A fitted model's guesses for known or invented materials

ML-hybrid DFT (HSE06) gives V_Cu in monoclinic AlGaCu₂Se₂S₂ (space group C2) (remark: further charges may be stable) an acceptor ionization energy (0/-) of 0.08 eV.
ML-r²SCAN+rVV10 gives the (101) facet of tetragonal AlHg₂AgS₄ (space group I4̄2m) (from the bulk band edges) a valence band maximum below the vacuum level of 6.14 eV.
ML-DD-r²SCANH with spin-orbit coupling predicts that C15H19AgBrN3O (space group P-1) has an estimated Eg of 5.14 eV.
ML-DFT (r2SCAN) gives orthorhombic Sn₃ZrO₈ (space group Cmmm) a bulk modulus B of 211 GPa.